Values estimated by a neural network for real and hypothetical materials.

crystal & symmetry & method & crystal binding energy relative to isolated atoms [eV atom⁻¹] \\
\hline
Hf2Ta6Co3Cu4Rh & R-3m & ML-r2SCAN & 6.18 \\
Ba2SrCuTa2O9 & P-3m1 & ML-r2SCAN & 6.35 \\
Y4SiTe3 & I4/mmm & ML-r2SCAN & 4.95 \\
PbMgCr2O8 & P-3m1 & ML-r2SCAN & 4.85 \\
YZn3Ga2 & C2/m & ML-r2SCAN & 2.75 \\
ZnAl2SnO6 & Pc & ML-r2SCAN+rVV10 & 5.54 \\
CaNbVO6 & C2/m & ML-r2SCAN & 6.33 \\
BiIr4Pt4 & Immm & ML-r2SCAN & 5.87 \\